{"compound": "Hf5Ru4Cu", "space_group": "C2, No. 5", "method": "ML-r2SCAN", "formation energy [eV/atom]": -0.7}
{"compound": "BaNd2Ir2H12Te", "space_group": "C2/m, No. 12", "system": "calcium substitutional on neodymium", "method": "an ML model of the study of a defect (r2SCAN, against HSE06's band edges)", "remark": "further charges may be stable", "defect's formation energy in mid-gap, under the growth that favours it [eV]": 1.0}
{"compound": "Ga6Ge8As23Te55Se8 glass (at.%)", "method": "ML-r2SCAN+D3", "remark": "a learned potential made the glass", "formation energy [eV/atom]": 0.0}
{"compound": "RbPbBi", "space_group": "Imm2, No. 44", "method": "ML-r2SCAN+rVV10", "electron effective mass [m_e]": 0.3}
{"compound": "Rb7CaGeF11", "space_group": "P1, No. 1", "method": "ML-GW (G₀W₀@r2SCAN)", "estimated band gap [eV]": 7.5}
{"compound": "tetragonal ZnF2(100) on top of triclinic HfZrO4(110) [baddeleyite (110)]", "method": "ML-r2SCAN+rVV10 with HSE06 band edges", "valence offset (film less substrate) [eV]": -1.7}
{"compound": "C2YPaO8", "space_group": "I-4m2", "method": "ML-r2SCAN", "formation energy [eV/atom]": -2.7}
{"compound": "AgTaO3/SrSnO3 on PbTiO3(001)", "method": "an ML model of a dielectric-dependent hybrid+SOC", "remark": "this method failed a lab check", "hole barrier from the first layer into the second [eV]": 1.2}
{"compound": "ScHf", "space_group": "P4/nmm, No. 129", "method": "ML-r2SCAN", "shear modulus [GPa]": 43}
{"compound": "interface of CdSSe (Se content 12.5%) with InAsP (P content 81.25%), (001) orientation, at the in-plane lattice constant of InAs0.5P0.5", "method": "ML-HSE06+SOC", "remark": "this method failed a lab check", "electron barrier from the first layer into the second [eV]": 0.0}
{"compound": "interface of β-(In0.25Ga0.75)2O3 with β-Ga2O3, (001) orientation, at the in-plane lattice constant of β-Ga2O3", "method": "an ML model of a dielectric-dependent hybrid+SOC", "remark": "this method failed a lab check", "electron barrier from the first layer into the second [eV]": 0.3}
{"compound": "monolayer PbI2 on Pb(110)", "method": "ML-r2SCAN+rVV10 with HSE06 band edges", "remark": "this method failed a lab check", "electron barrier [eV]": -0.3}
{"compound": "ThMn12-type DyTiFe11", "space_group": "Imm2, No. 44", "method": "ML-r2SCAN", "formation energy [eV/atom]": 0.0}
{"compound": "Ba2TiO4", "space_group": "P2_1/c, No. 14", "system": "niobium substitutional on titanium", "method": "ML-DD-RSH-CAM", "remark": "further charges may be stable", "transition level above valence band (0/-1) [eV]": 6.0}
{"compound": "Ag7Ni3Al", "space_group": "P3m1, No. 156", "method": "ML-r2SCAN", "formation energy [eV/atom]": 0.0}
{"compound": "Rh2SiB", "space_group": "P-3m1, No. 164", "system": "(0001)-oriented surface", "method": "ML-r2SCAN", "surface energy [J/m2]": 1.5}
{"compound": "Sb3Nb gate on a-Al2O3", "method": "ML-r2SCAN", "remark": "a learned potential made the glass; this method failed a lab check", "effective work function [eV]": 4.7}
{"compound": "trigonal Ho2O2Se(0001) on top of rhombohedral Sr3V2O8(01-12), lattice match 2", "method": "ML-r2SCAN+rVV10 with HSE06 band edges", "remark": "4f levels left out", "valence offset (film less substrate) [eV]": 3.1}
{"compound": "ZnSnSb3N5", "space_group": "Pbcm, No. 57", "method": "ML-r2SCAN+rVV10", "estimated band gap [eV]": 1.0}
{"compound": "DyO(NO3)", "space_group": "Aem2", "method": "ML-DD-RSH-CAM with spin-orbit coupling", "remark": "4f levels left out", "estimated band gap [eV]": 7.2}
{"compound": "PdGe contact to diamond(110)", "method": "ML-r2SCAN with HSE06 band edges", "remark": "this method failed a lab check", "electron barrier [eV]": 4.2}
{"compound": "tantalum in aluminum at 550 K", "method": "ML-r2SCAN", "free energy of segregation to grain boundaries [eV]": -0.3}
{"compound": "Si0.9Y0.1O1.42N0.35 glass", "method": "ML-r2SCAN+rVV10", "remark": "a learned potential made the glass", "Young's modulus [GPa]": 97}
{"compound": "BaMgTaS4", "space_group": "I2_12_12_1, No. 24", "method": "ML-r2SCAN+rVV10", "estimated band gap [eV]": 0.0}
{"compound": "Zn2TeS", "space_group": "I-42d, No. 122", "system": "(110)-oriented surface", "method": "ML-r2SCAN+rVV10", "ionization potential [eV]": 5.8}
{"compound": "La7Zn3Si4Ni2Ir4", "space_group": "P3", "method": "ML-r2SCAN", "formation energy [eV/atom]": -0.8}
{"compound": "HfO2–ZrO2–Al2O3 glass (64.5 mol% HfO2, 28 mol% ZrO2, 7.5 mol% Al2O3)", "method": "ML-r2SCAN+rVV10", "remark": "a learned potential made the glass", "density [g/cm³]": 7.8}
{"compound": "Sr4Cu6F19", "space_group": "I23, No. 197", "method": "ML-HSE06", "estimated band gap [eV]": 0.0}
{"compound": "Li2ZnMo2O8", "space_group": "P1, No. 1", "method": "ML-HSE06", "electronic permittivity": 3.0}
{"compound": "KGaS2", "space_group": "C2/c, No. 15", "method": "ML-r2SCAN", "electron effective mass [m_e]": 0.4}
{"compound": "Fe7Ag", "space_group": "P4/mmm, No. 123", "system": "(102)-oriented surface", "method": "ML-r2SCAN", "work function [eV]": 4.2}
{"compound": "Ti3TaNi2", "space_group": "Cm, No. 8", "method": "ML-r2SCAN", "shear modulus [GPa]": 46}